Properties predicted by machine learning for known or invented materials:

Task: estimate the ML model of a dielectric-dependent hybrid + SOC result for a KNbO$_{3}$/PbZr$_{0.5}$Sn$_{0.5}$O$_{3}$ heterostructure, strained to KTaO$_{3}$ (001) (remark: this method failed a lab check).
Answer: band offset CBM(PbZr$_{0.5}$Sn$_{0.5}$O$_{3}$) − CBM(KNbO$_{3}$) 0.88 eV

Q: What does ML-HSE06 give for TiGeTe4 [P2/m]?
A: The predicted band-gap energy is 0.00 eV.

Q: What does ML-HSE06 + SOC give for In0.25Al0.75N/In0.0625Al0.9375N on GaN(10−10) (remark: this method failed a lab check)?
A: The band offset CBM(In$_{0.0625}$Al$_{0.9375}$N) − CBM(In$_{0.25}$Al$_{0.75}$N) is 0.80 eV.

Q: What does ML-r2SCAN+rVV10 give for rhombohedral Hf1 Ir1 P1 Pt1 Sb2 [R3m]?
A: The shear modulus of elasticity is 48.4 GPa.

Task: estimate the ML-LDA result for Ta3WCrSiB2 [Fmm2].
Answer: predicted band-gap energy 0.00 eV

Q: What does ML-HSE06 give for orthorhombic sodium tin bismuth antimonide (Na$_{5}$Sn$_{4}$Bi$_{5}$Sb$_{2}$) [Cmcm]?
A: The predicted band-gap energy is 0.16 eV.

Q: What does ML-HSE06 + SOC give for a GaAs/Hg$_{0.125}$Mg$_{0.875}$S$_{0.625}$Te$_{0.375}$ heterostructure, strained to InP (001) (remark: this method failed a lab check)?
A: The band offset VBM(GaAs) − VBM(Hg$_{0.125}$Mg$_{0.875}$S$_{0.625}$Te$_{0.375}$) is 0.91 eV.

Q: What does ML-r2SCAN+rVV10 give for orthorhombic ordered In$_{0.5}$Al$_{0.5}$F$_{2}$ [Pnma]?
A: The electron effective mass m* is 0.72 m0.

Q: What does ML-HSE06 give for hexagonal Ge1 Na1 Nd3 S7 [P6$_{3}$] (remark: 4f levels left out)?
A: The predicted band-gap energy is 2.92 eV.

Q: What does ML-r2SCAN+rVV10 give for the rutile-structured SnO$_{2}$(100)–Cr(110) interface (remark: this method failed a lab check)?
A: The work of separation W$_{sep}$ is 3.60 J/m².

Q: What does an ML model of a dielectric-dependent hybrid + SOC give for an Y$_{0.5}$Bi$_{0.5}$Sc$_{0.75}$Lu$_{0.25}$O$_{3}$/BiYO$_{3}$ heterostructure, strained to LaScO$_{3}$ (001) (remark: this method failed a lab check)?
A: The band offset VBM(Y$_{0.5}$Bi$_{0.5}$Sc$_{0.75}$Lu$_{0.25}$O$_{3}$) − VBM(BiYO$_{3}$) is -0.25 eV.

Q: What does ML-r2SCAN give for a neutral Al-site vacancy in tetragonal Ba-Al-Zn-Sn compound BaAlZnSn$_{2}$ [P4/nmm] (aluminum-rich environment)?
A: The formation energy E$_{f}$ is 0.40 eV.